Machine-learning estimates, not calculations

Calculations on monoclinic TaAs₂(101̄)/tetragonal CoPt(101) with ML-predicted r2SCAN+rVV10 yield a work per unit area to separate the interface into two free surfaces of 2.44 J/m².
With ML-predicted r2SCAN+rVV10, we obtain for Cmcm YSi(010) on Cmcm Sr2Ta2O7(010) (remark: this method failed a lab check: work of separation) a work per unit area to separate the interface into two free surfaces of 1.51 J/m².
With ML-predicted r2SCAN+rVV10, we obtain for cubic PrB₆(111)/hexagonal BaAg₅(0001) a work per unit area to separate the interface into two free surfaces of 1.62 J/m².
With ML-predicted r2SCAN+rVV10, we obtain for Cd(0001) on CaF2(110) (fluorite structure) (remark: this method failed a lab check: a work of adhesion's change between two substrates) a reversible work per unit area to separate the interface into two free surfaces of 0.39 J/m².
Calculations on trigonal Zr₅Te₆(101̄0)/trigonal ZrTe₂(0001) with ML-predicted r2SCAN+rVV10 yield a work per unit area to separate the interface into two free surfaces of 0.26 J/m².
Calculations on apatite Ca₅P₃O₁₂F(0001)/orthorhombic PbBr₂(001) with ML-predicted r2SCAN+rVV10 yield a work per unit area to separate the interface into two free surfaces of 0.43 J/m².
With ML-predicted r2SCAN+rVV10, we obtain for the Ni(001)–Ti-terminated Ti₂SnC(0001) interface (remark: this method has passed no lab check, and failed one on pairs that react) a reversible work per unit area to separate the interface into two free surfaces of 5.25 J/m².
With ML-predicted r2SCAN+rVV10, we obtain for the Re(0001)–Hf-terminated SrHfO₃(101) interface (remark: this method failed a lab check: a work of adhesion's change between two substrates) a reversible work per unit area to separate the interface into two free surfaces of 1.52 J/m².
Calculations on tetragonal FeNi(001)/cubic BAs(100) with ML-predicted r2SCAN+rVV10 (remark: this method failed a lab check: work of separation) yield a work per unit area to separate the interface into two free surfaces of 3.58 J/m².
Calculations on trigonal Li₂ZrF₆(101̄0)/rhombohedral RbLuSe₂(101̄4) with ML-predicted r2SCAN+rVV10 yield a work per unit area to separate the interface into two free surfaces of 0.25 J/m².
With ML-predicted r2SCAN+rVV10, we obtain for Fd-3m NdMg2(100) on Pm-3m AuZn(110) a work per unit area to separate the interface into two free surfaces of 2.32 J/m².
With ML-predicted r2SCAN+rVV10, we obtain for cubic RbI(110)/cubic CdF₂(110) a work per unit area to separate the interface into two free surfaces of 0.54 J/m².
Calculations on orthorhombic PtGe₂(010)/InSe(0001) (P6₃/mmc) with ML-predicted r2SCAN+rVV10 (remark: this method failed a lab check: work of separation) yield a work per unit area to separate the interface into two free surfaces of 0.3 J/m².
With ML-predicted r2SCAN+rVV10, we obtain for orthorhombic Sr₂Si(100)/SiO₂(001) (P4₁2₁2) a work per unit area to separate the interface into two free surfaces of 3.1 J/m².
With ML-predicted r2SCAN+rVV10, we obtain for rhombohedral SrSn₂As₂(0001)/hexagonal WN(0001) a work per unit area to separate the interface into two free surfaces of 1.83 J/m².
Calculations on Pm-3m CuAu3(100) on Fm-3m Cu(110) with ML-predicted r2SCAN+rVV10 yield a work per unit area to separate the interface into two free surfaces of 3.22 J/m².
Calculations on P63/mmc Cr2AlC(0001) on P6/mmm YCo5(0001) with ML-predicted r2SCAN+rVV10 yield a work per unit area to separate the interface into two free surfaces of 5.31 J/m².
Calculations on sulvanite-type Cu₃VSe₄(100)/tetragonal HfO₂(001) with ML-predicted r2SCAN+rVV10 yield a work per unit area to separate the interface into two free surfaces of 0.68 J/m².
Calculations on Fm-3m CaSe(100) on P212121 KAs(001) with ML-predicted r2SCAN+rVV10 yield a work per unit area to separate the interface into two free surfaces of 0.31 J/m².
Calculations on cubic VN(100)/tetragonal Ta₂B(001) with ML-predicted r2SCAN+rVV10 yield a work per unit area to separate the interface into two free surfaces of 4.07 J/m².
Calculations on monoclinic Al₂O₃(100)/tetragonal AlInAs₂(112) [zincblende (110)] with ML-predicted r2SCAN+rVV10 yield a work per unit area to separate the interface into two free surfaces of 0.38 J/m².
With ML-predicted r2SCAN+rVV10, we obtain for cubic CaO(100)/cubic Li₃Sb(100) a work per unit area to separate the interface into two free surfaces of 0.95 J/m².
With ML-predicted r2SCAN+rVV10, we obtain for Fm-3m TaN(100) on Fd-3m LaMg2(100) a work per unit area to separate the interface into two free surfaces of 2.1 J/m².
Calculations on orthorhombic BaGeO₃(001)/trigonal SrMg₂As₂(101̄1) with ML-predicted r2SCAN+rVV10 yield a work per unit area to separate the interface into two free surfaces of 0.68 J/m².